Estimated by a model fitted to DFT

Within ML-HSE06, the As_Ga-Be_Ga pair in hexagonal GaN is found to have a binding energy of the pair in charge state -1 of 0.21 eV. Interstitial germanium next to a nickel atom at an interstitial site in zinc-blende SiGe (space group F-43m) (an ordered alloy) was studied in surrogate HSE06, where its binding energy associated with Ge_i(+2) + Ni_i(0) → Ge_i–Ni_i(+2) equals 0.36 eV.